Machine-learning estimates, not calculations

Formula	Functional	Remark	Work of separation [J/m²]
film of trigonal Li$_{2}$ZrF$_{6}$ (10$\bar{1}$0) on cubic CsPbF$_{3}$ (100)	estimated r2SCAN+rVV10	-	0.71
film of tetragonal W$_{2}$B (001) on cubic RbF (100)	estimated r2SCAN+rVV10	this method failed a lab check: work of separation	0.52
film of tetragonal Ba$_{4}$Sb$_{2}$O (001) on layered perovskite Ca$_{3}$Ti$_{2}$O$_{7}$ (100)	estimated r2SCAN+rVV10	-	0.72
film of H-phase Ti$_{2}$AlN (0001) on cementite-type Cr$_{3}$C (010)	estimated r2SCAN+rVV10	-	5.87
film of orthorhombic HfSi$_{2}$ (010) on cubic NaBr (100)	estimated r2SCAN+rVV10	this method failed a lab check: work of separation	0.46
film of hexagonal Co (0001) on cubic SrTiO$_{3}$ (100)	estimated r2SCAN+rVV10	this method failed a lab check: work of separation	1.39
Fm-3m HoAs(100) on Pm-3m BaMoO3(100)	estimated r2SCAN+rVV10	-	2.58
film of orthorhombic Ag$_{3}$Sn (001) on tetragonal Ag$_{2}$BaGeS$_{4}$ (110)	estimated r2SCAN+rVV10	this method failed a lab check: work of separation	0.96